Machine-learning estimates, not calculations

Compound; Symmetry; Case; Method; Result
HfZrO4; Pc; interstitial Fe next to interstitial H, an ordered alloy; estimated hybrid DFT (HSE06); binding energy (positive means attraction) for Fe_i⁺¹ + H_i⁺¹ → (Fe_i-H_i)⁺² -0.11 eV
wurtzite AlN; P63mc; complex formed by a calcium dopant on an aluminum site and an arsenic dopant on a nitrogen site (Ca_Al–As_N); estimated hybrid DFT (HSE06); binding energy (positive means attraction) for As_N⁺³ + Ca_Al⁺¹ + h⁺ → (As_N-Ca_Al)⁺⁵ 2.59 eV
α-quartz SiO2; P3221; Ga on O's site next to interstitial Fe; ML-predicted hybrid DFT (HSE06); binding energy (positive means attraction) for p-type limit, EF = Ev -2.09 eV
hexagonal GaN; -; complex formed by a zirconium dopant on a gallium site and a carbon dopant on a gallium site (Zr_Ga–C_Ga); ML-predicted hybrid DFT (HSE06); binding energy (positive means attraction) for n-type limit, EF = Ec 0.79 eV
monoclinic ZrO2; -; complex formed by nitrogen in an interstitial position and a phosphorus dopant on a zirconium site (N_i–P_Zr); ML-estimated hybrid DFT (HSE06); binding energy (positive means attraction) for P_Zr⁺¹ + N_i⁻¹ → (P_Zr-N_i)⁰ 1.51 eV
diamond cubic Si; -; complex formed by manganese in an interstitial position and a substitutional tin dopant (Mn_i–Sn_Si); ML-estimated hybrid DFT (HSE06); binding energy (positive means attraction) for Sn_Si⁰ + Mn_i⁺¹ → (Sn_Si-Mn_i)⁺¹ 0.17 eV
monoclinic HfO2; -; complex formed by a phosphorus dopant on an oxygen site and a lutetium dopant on a hafnium site (P_O–Lu_Hf); estimated hybrid DFT (HSE06); binding energy (positive means attraction) for Lu_Hf⁻¹ + P_O⁺³ → (Lu_Hf-P_O)⁺² 1.04 eV
2H-MoS2; P63/mmc; Be on Mo's site next to interstitial Mo; ML-predicted hybrid DFT (HSE06); binding energy (positive means attraction) for neutral pair from neutral constituents 4.1 eV
cubic GaAs; -; complex formed by an oxygen dopant on an arsenic site and an aluminum dopant on a gallium site (O_As–Al_Ga); ML-estimated hybrid DFT (HSE06); binding energy (positive means attraction) for Al_Ga⁰ + O_As⁺¹ → (Al_Ga-O_As)⁺¹ 0.4 eV
c-In2O3; -; complex formed by a molybdenum dopant on an indium site and a silver dopant on an indium site (Mo_In–Ag_In); ML-predicted hybrid DFT (HSE06); binding energy (positive means attraction) for Ag_In⁻¹ + Mo_In⁺³ → (Ag_In-Mo_In)⁺² 1.56 eV
monoclinic Ga2O3; -; complex formed by copper in an interstitial position and a magnesium dopant on a gallium site (Cu_i–Mg_Ga); ML-predicted hybrid DFT (HSE06); binding energy (positive means attraction) for Mg_Ga⁻¹ + Cu_i⁺² → (Mg_Ga-Cu_i)⁺¹ 1.12 eV
zinc-blende SiGe; F-43m; Ga on Si's site next to N on Ge's site, an ordered alloy; surrogate hybrid DFT (HSE06); binding energy (positive means attraction) for neutral pair from neutral constituents 1.44 eV
beta-Si3N4; -; complex formed by an yttrium dopant on a silicon site and an aluminum dopant on a silicon site (Y_Si–Al_Si); ML-predicted hybrid DFT (HSE06); binding energy (positive means attraction) for Al_Si⁻¹ + Y_Si⁻¹ → (Al_Si-Y_Si)⁻² -0.72 eV